Within ML-DFT-r2SCAN, Ca₄NF₅ [P4₁] (at T = 300 K) is found to have a k_L (no isotope scattering) of 3.8 W/mK.
Within ML-DFT-r2SCAN, CaMg₂Al₃Si₁₅N₂₁O₆ [P-1] (at T = 300 K) is found to have a k_L (no isotope scattering) of 13.2 W/mK.
Within ML-DFT-r2SCAN, La₃PO₃ [C2/m] (at T = 300 K) is found to have a k_L (no isotope scattering) of 2.67 W/mK.
Within ML-DFT-r2SCAN, Ba₂Cu(PO₄)₂ [C2/m] (at T = 300 K) is found to have a k_L (no isotope scattering) of 3.19 W/mK.
Within ML-r2SCAN+rVV10, Mg₂GeS₄ [Fd-3m] (at T = 300 K) is found to have a k_L (no isotope scattering) of 9.7 W/mK.
Within ML-DFT-r2SCAN, Zn₂O(MoO₃) [P2₁3] (temperature: 300) is found to have an isotopically pure average lattice thermal conductivity at 300 K (r2SCAN, BTE) of 1.74 W/mK.
AlGePN₂ [P-1] (at T = 300 K) was studied in ML-r2SCAN+rVV10, where its k_L (no isotope scattering) equals 35 W/mK.
TiTaO4 [Pc] (at 300 K) was studied in ML-r2SCAN+U, where its k_L (no isotope scattering) equals 7.7 W/mK.
Sb₆Mo₄W₂S₂₁ [I-4] (at T = 300 K) was studied in ML-r2SCAN+rVV10, where its k_L (no isotope scattering) equals 4.0 W/mK.
Within ML-DFT-r2SCAN, Mg₅Si₂O₈(SeO₄) [Pnma] (at T = 300 K) is found to have a k_L (no isotope scattering) of 4.9 W/mK.
Within ML-r2SCAN+rVV10, MnGe3Te4 [Amm2] is found to have an isotopically pure average lattice thermal conductivity at 300 K (r2SCAN, BTE) of 2.06 W/mK.
Sr2Ge3B8O20 [C2] (temperature: 300) was studied in ML-DFT-r2SCAN, where its isotopically pure average lattice thermal conductivity at 300 K (r2SCAN, BTE) equals 3.6 W/mK.
Within ML-r2SCAN+U, GeCdCr₄O₈ [R3m] (at T = 300 K) is found to have a k_L (no isotope scattering) of 10.6 W/mK.
Mn₂GaAlTe₄ [P-1] was studied in ML-DFT-r2SCAN, where its isotopically pure average lattice thermal conductivity at 300 K (r2SCAN, BTE) equals 1.51 W/mK.
Sr₄SiP₄ [P4₂/nmc] (at T = 300 K) was studied in ML-r2SCAN+rVV10, where its k_L (no isotope scattering) equals 4.0 W/mK.
Within ML-r2SCAN+rVV10, FrGdS2 [R-3m] (at 300 K) is found to have a k_L (no isotope scattering) of 3.4 W/mK.
double perovskite La₂MgHfO₆ (temperature: 300) was studied in ML-DFT-r2SCAN, where its isotopically pure average lattice thermal conductivity at 300 K (r2SCAN, BTE) equals 3.9 W/mK.
SrRu₂O₆ [P6₃/mcm] (at T = 300 K) was studied in ML-DFT-r2SCAN, where its k_L (no isotope scattering) equals 7.8 W/mK.
Na4MgSb2 [R-3m] (at 300 K) was studied in ML-r2SCAN+rVV10, where its k_L (no isotope scattering) equals 1.30 W/mK.
Cs₂Ba₆Zr₆Cu₅Mo₆O₄₁ [P-1] (at T = 300 K) was studied in ML-r2SCAN+U, where its k_L (no isotope scattering) equals 1.87 W/mK.
Ca₂SnS₄ [P321] (temperature: 300) was studied in ML-DFT-r2SCAN, where its isotopically pure average lattice thermal conductivity at 300 K (r2SCAN, BTE) equals 1.26 W/mK.
Within ML-r2SCAN+U, Ba3Mn2HfO9 [P63/mmc] (at 300 K) is found to have a k_L (no isotope scattering) of 6.5 W/mK.
Within ML-r2SCAN+U, RbTl₂V₃F₁₂ [R-3m] (at T = 300 K) is found to have a k_L (no isotope scattering) of 0.76 W/mK.
Within ML-r2SCAN+rVV10, ZnSnS₃ [P2₁/m] is found to have an isotopically pure average lattice thermal conductivity at 300 K (r2SCAN, BTE) of 4.5 W/mK.
Within ML-DFT-r2SCAN, KEr(SO₄)₂ [P2₁/c] (temperature: 300) is found to have an isotopically pure average lattice thermal conductivity at 300 K (r2SCAN, BTE) of 1.18 W/mK.
ZrIrBi [F-43m] (at 300 K) was studied in ML-DFT-r2SCAN, where its k_L (no isotope scattering) equals 13.7 W/mK.
Zn₂AgGaSe₄ [I-42m] (at T = 300 K) was studied in ML-r2SCAN+rVV10, where its k_L (no isotope scattering) equals 2.95 W/mK.
ClCuO [I4/mmm] (at T = 300 K) was studied in ML-r2SCAN+rVV10, where its k_L (no isotope scattering) equals 6.6 W/mK.
Within ML-r2SCAN+U, ZnSc₂GeO₆ [P2₁/m] (at T = 300 K) is found to have a k_L (no isotope scattering) of 5.8 W/mK.
RbZr₄O₄(AsO₄)₃ [P-42m] (temperature: 300) was studied in ML-DFT-r2SCAN, where its isotopically pure average lattice thermal conductivity at 300 K (r2SCAN, BTE) equals 1.94 W/mK.
Within ML-r2SCAN+U, BaY₂V₂NiO₈ [F222] (at T = 300 K) is found to have a k_L (no isotope scattering) of 3.3 W/mK.
Within ML-DFT-r2SCAN, BaCa(O₂)₂ [Cmc2₁] (at T = 300 K) is found to have a k_L (no isotope scattering) of 2.30 W/mK.